Output of a DFT surrogate for possibly hypothetical materials.

formula	symmetry	theory	second-order elastic constant C44 [GPa]
monoclinic Y4GaSiS2	P2/m, No. 10	ML-r2SCAN	60.4
LaCa19	I-42d	ML-r2SCAN	12.4